Estimates from a network trained on simulations for materials that may not exist (not calculations):

Formula	Theory	Remark	Result
ZnGa2Te4(100) (I-4) deposited on Cu3VSe4(110) (P-43m)	ML-r²SCAN+rVV10 with HSE06 band edges	-	ΔEv (ZnGa2Te4 relative to Cu3VSe4) -0.41 eV
I-4 Cu2ZnSnS4(100) on P63/mmc MoSe2(0001)	ML-r²SCAN+rVV10 with HSE06 band edges	-	ΔEv (Cu2ZnSnS4 relative to MoSe2) -0.85 eV
Cmc21 Bi2GeO5(110) on R-3c PrAlO3(11-20), fit 2	ML-r²SCAN+rVV10 with HSE06 band edges	4f levels left out	ΔEv (Bi2GeO5 relative to PrAlO3) 0.19 eV
CaNb2O4(100) (Pbcm) deposited on MgO(100) (Fm-3m), lattice match 2	ML-r²SCAN+rVV10 with HSE06 band edges	-	ΔEv (CaNb2O4 relative to MgO) 3.68 eV
SrBiO3(011) (P2_1/c) deposited on CrN(100) (F-43m), lattice match 2	ML-r²SCAN+rVV10 with HSE06 band edges	-	ΔEv (SrBiO3 relative to CrN) -0.10 eV
Fd-3m ZnRh2O4(100) on I-42d CuInS2(101), fit 2	ML-r²SCAN+rVV10 with HSE06 band edges	-	ΔEv (ZnRh2O4 relative to CuInS2) -0.64 eV
Fm-3m BaO(100) on P4/mbm KAlF4(001)	ML-r²SCAN+rVV10 with HSE06 band edges	-	ΔEv (BaO relative to KAlF4) 4.66 eV
MgTi2O5(001) (Cmcm) deposited on ZnAl2O4(110) (Fd-3m), lattice match 2	ML-r²SCAN+rVV10 with HSE06 band edges	-	ΔEv (MgTi2O5 relative to ZnAl2O4) -0.12 eV
BaMgF4(010) (Cmc2_1) deposited on Ge(111) (Fd-3m)	ML-r²SCAN+rVV10 with HSE06 band edges	-	ΔEv (BaMgF4 relative to Ge) -5.96 eV
BaTiO3(100) (P4mm) deposited on Sr3As4(110) (Fdd2)	ML-r²SCAN+rVV10 with HSE06 band edges	-	ΔEv (BaTiO3 relative to Sr3As4) -2.88 eV
CsBr(110) (Pm-3m) deposited on Na3AgO2(110) (Ibam)	ML-r²SCAN+rVV10 with HSE06 band edges	-	ΔEv (CsBr relative to Na3AgO2) -2.97 eV
CuAlS2(101) (I-42d) deposited on Sb2Se3(100) (Pnma)	ML-r²SCAN+rVV10 with HSE06 band edges	-	ΔEv (CuAlS2 relative to Sb2Se3) 0.00 eV
HfSiO4(101) (I4_1/amd) deposited on ZrSe3(001) (P2_1/m)	ML-r²SCAN+rVV10 with HSE06 band edges	-	ΔEv (HfSiO4 relative to ZrSe3) -0.92 eV
CsAuCl3(001) (I4/mmm) deposited on Bi2Se3(0001) (R-3m)	ML-r²SCAN+rVV10 with HSE06 band edges	-	ΔEv (CsAuCl3 relative to Bi2Se3) 0.50 eV
CdTe(100) (F-43m) deposited on InGaP2(100) (P-4m2) [zincblende (110)]	ML-r²SCAN+rVV10 with HSE06 band edges	-	ΔEv (CdTe relative to InGaP2) 0.02 eV
SrO(100) (Fm-3m) deposited on MoS2(0001) (P6_3/mmc), lattice match 2	ML-r²SCAN+rVV10 with HSE06 band edges	-	ΔEv (SrO relative to MoS2) 0.14 eV
K3OI(110) (Pm-3m) deposited on AlWO4(20-1) (C2/m)	ML-r²SCAN+rVV10 with HSE06 band edges	-	ΔEv (K3OI relative to AlWO4) 1.69 eV
SrMg2Bi2(0001) (P-3m1) deposited on BiOF(001) (P4/nmm)	ML-r²SCAN+rVV10 with HSE06 band edges	-	ΔEv (SrMg2Bi2 relative to BiOF) 4.52 eV
Fd-3m La2Hf2O7(110) on P3121 AlAsO4(10-12), fit 2	ML-r²SCAN+rVV10 with HSE06 band edges	-	ΔEv (La2Hf2O7 relative to AlAsO4) 1.78 eV
InAs(100) (F-43m) deposited on Gd3BiO3(001) (C2/m)	ML-r²SCAN+rVV10 with HSE06 band edges	4f levels left out	ΔEv (InAs relative to Gd3BiO3) -1.08 eV
BaB2O4(11-20) (R3c) deposited on CdTe(110) (F-43m)	ML-r²SCAN+rVV10 with HSE06 band edges	-	ΔEv (BaB2O4 relative to CdTe) -2.60 eV
LiI(100) (Fm-3m) deposited on Ca3GeO(001) (Imma)	ML-r²SCAN+rVV10 with HSE06 band edges	-	ΔEv (LiI relative to Ca3GeO) -4.39 eV
RbLaS2(10-14) (R-3m) deposited on 4H SiC(10-10)	ML-r²SCAN+rVV10 with HSE06 band edges	-	ΔEv (RbLaS2 relative to SiC) -0.73 eV
LaFeO3(110) (Pnma) deposited on TlBr(110) (Pm-3m), lattice match 2	ML-r²SCAN+rVV10 with HSE06 band edges	-	ΔEv (LaFeO3 relative to TlBr) -0.68 eV